# Neural-network predictions

We ran ML-r²SCAN on Ba1 Ir1 Mg2 O5 (No. 62) and found that its log moment slope with log volume is 0.36.

We ran ML-r²SCAN on Cr2 Fe1 Ti1 (No. 225) and found that its log moment slope with log volume is 2.68.

When Ca1 O15 S2 Ti1 V3 (No. 148) is calculated with ML-r²SCAN+U, the log moment slope with log volume is 0.09.

When Co1 Gd1 H2 O6 P1 (No. 152) is calculated with ML-r²SCAN+U, the log moment slope with log volume is 0.00.

We ran ML-r²SCAN on Ca1 Cu1 S2 Te1 Y1 (No. 63) and found that its log moment slope with log volume is 0.22.

When As3 Cr3 Mo1 Pd19 Ti1 (No. 216) is calculated with ML-r²SCAN, the log moment slope with log volume is 0.48.

When Cu1 Ga4 Ni1 (No. 123) is calculated with ML-r²SCAN, the log moment slope with log volume is 2.46.

When Cr1 Mn5 (No. 12) is calculated with ML-r²SCAN, the log moment slope with log volume is 0.74.

We ran ML-r²SCAN on Ir2 Sc1 Ta1 (No. 225) and found that its log moment slope with log volume is 3.61.

We ran ML-r²SCAN on Ti4Ga5Fe2GeB6 (Cmcm) and found that its log moment slope with log volume is 2.97.

When B1 Mn3 O5 (No. 10) is calculated with ML-r²SCAN+U, the log moment slope with log volume is 0.14.

When Mn1 V5 (No. 65) is calculated with ML-r²SCAN, the log moment slope with log volume is 8.37.

We ran ML-r²SCAN on As2 Gd1 Rb2 (No. 139) and found that its log moment slope with log volume is 0.04.

When C6H18FeHgCo4S5Sb2 (No. 2) is calculated with ML-r²SCAN+rVV10, the log moment slope with log volume is 0.15.

When HfFe7Ni (Fmmm) is calculated with ML-r²SCAN, the log moment slope with log volume is 0.71.

We ran ML-r²SCAN on NdNi4Sn (F-43m) (remark: 4f moments left out) and found that its log moment slope with log volume is 4.85.